Approximate values: calculated results with some random noise added.

Our approximate r2SCAN meta-GGA estimate of the energy barrier for three-dimensional migration for lithium hopping between interstitial positions in rock-salt MgO (+1 charge state) is 1.38 eV.
We consider rhodium-vacancy-assisted migration of rhodium-site nickel in fcc Rh, for which the approximate r2SCAN meta-GGA energy barrier for three-dimensional migration is 1.81 eV.
Modelling vanadium hopping between interstitial positions in rutile SnO₂ (+3 charge state, unpaired electrons: 2) with approximate HSE06 hybrid DFT, one finds that the migration energy barrier along the [0 0 1] direction is 0.67 eV.
The predicted energy barrier for three-dimensional migration for ruthenium hopping between interstitial positions in bixbyite In₂O₃ (+2 charge state) (remark: At the highest saddle the closed shell isn't the lowest electronic state; If the spin changes on the way, to 2 unpaired electrons, the barrier in r2SCAN could be as low as 2.16 eV), using approximate HSE06 hybrid DFT, is 3.53 eV.
The approximate r2SCAN meta-GGA result for the energy barrier for three-dimensional migration of oxygen-vacancy-assisted migration of oxygen-site chlorine in garnet Y₃Al₅O₁₂ (+3 charge state) is about 1.96 eV.
The predicted migration energy barrier along the [0 0 1] direction for lanthanum hopping between interstitial positions in β-Si₃N₄ (+3 charge state), using approximate r2SCAN meta-GGA, is about 0.60 eV.
For tantalum hopping between interstitial positions in θ-Al₂O₃ (+5 charge state) (remark: r2SCAN's barrier changed by +0.77 eV from the smaller supercell to the larger, so it may not be converged in the cell's size; In r2SCAN a form with the displaced host atom further from the guest, or the host further rearranged, lies up to 0.3 eV below the lowest compact form; The r2SCAN search in 240 sites also met a path whose top is at only about 2.1 eV), the approximate r2SCAN meta-GGA migration energy barrier along the [0 1 0] direction is 2.74 eV.
The approximate r2SCAN meta-GGA data give the energy barrier for migration within the (0 0 1) plane for chlorine hopping between interstitial positions in 4H-SiC (-1 charge state) as 1.41 eV.
